Estimates from a network trained on simulations for materials that may not exist

At the ML-HSE06 level, a vacancy on the nitrogen sublattice (V_N) in Na4PaU3N8 [R-3m, No. 166] (remark: further charges may be stable) shows a (0/+1) level relative to the valence band maximum of 1.69 eV.
At the ML-r²SCAN level, La2MnGa3Ni2Rh2 [R-3] shows a shear modulus μ of 33.5 GPa.
At the ML-r²SCAN+rVV10 level, P-3m1 Ti2O(0001) on P63/mcm Hf5Ge3(0001) (remark: this method failed a lab check) shows a work of separation of 4.01 J m⁻².
According to ML-r²SCAN, a-Sn24.1Hf4.9Zn3.5Al2.4O65.1 (remark: a learned potential made the glass) has an ε(0) of 14.9.
According to ML-r²SCAN, quasi-harmonic to first order, YTa63N64 [Fm-3m, No. 225] has a mean linear thermal expansion coefficient at 300 K from r2SCAN of 6.8 ppm/K.
According to ML-r²SCAN, IrMo on an a-Al2O3 substrate (remark: a learned potential made the glass; this method failed a lab check) has an effective work function of 4.39 eV.
According to ML-r²SCAN, the YCu5/InAs(110) contact has an interface energy per unit area of 0.15 J m⁻².
At the ML-r²SCAN+U level, Sr2Y3Mn8Bi3O24 [P2_1/c, No. 14] shows an effective mass (holes) of 1.60 mₑ.
According to ML-r²SCAN+rVV10, Hg3W4Cs2Se12 [C2/m, No. 12] (temperature: 300) has an average lattice thermal conductivity κ_L at 300 K without isotope scattering (Boltzmann transport equation, r2SCAN) of 0.87 W/(m K).
At the ML-r²SCAN+rVV10 level, amorphous Fe54K25P12B9 oxide (remark: a learned potential made the glass) shows a Young's modulus E of 44.7 GPa.
According to ML-HSE06, Tl2Cu2IrBr6F4 [P-1, No. 2] has a high-frequency relative permittivity of 4.49.
At the ML-r²SCAN+rVV10 level, Tl2SnBr8 [C2/m, No. 12] shows an electron effective mass m* of 0.54 mₑ.